Output of a DFT surrogate (not first-principles results)

With ML-r2SCAN+rVV10 with HSE06 band edges, we obtain for Al(111) in contact with SrMoO4(112) an n-SBH of 0.6 eV.
With ML-r2SCAN+rVV10, we obtain for non-crystalline (Al2O3)0.264(HfO2)0.429(La2O3)0.164(SrO)0.143 (remark: a learned potential made the glass) a formation energy E_f of -3.5 eV/atom.
With ML-r2SCAN+U, we obtain for a single Cs ↔ Ni site swap in Cs3SrNi2F9 (space group #164) (charge: 0) a swap energy ΔE_swap for two nearby atoms of 3.6 eV.
With ML-DFT (r2SCAN), we obtain for BaNd2Mg2H12Te (space group C2/c) a rigidity modulus of 32 GPa.